# Output of a DFT surrogate for real and hypothetical materials (not simulated directly)

| formula | space group | case | method | remark | result |
|---|---|---|---|---|---|
| monoclinic Mn2GdPO6 | No. 14 | temp. 300 K | ML-r2SCAN+U | - | monoisotopic lattice thermal conductivity 2.3 W m-1 K-1 |
| cubic Na7O2(PO4) | No. 198 | - | ML-r²SCAN | - | m_e* 0.5 m₀ |
| K0.5Na0.5NbO3/LaAl0.75Sc0.25O3 on KNbO3(001) | - | - | an ML model of a dielectric-dependent hybrid + spin-orbit coupling | this method failed a lab check | valence-band edge of K0.5Na0.5NbO3 above that of LaAl0.75Sc0.25O3 0.1 eV |
| cubic Sc4Rh7Si6(2 1 1) | No. 229 | - | ML-r²SCAN | - | work function 4.0 eV |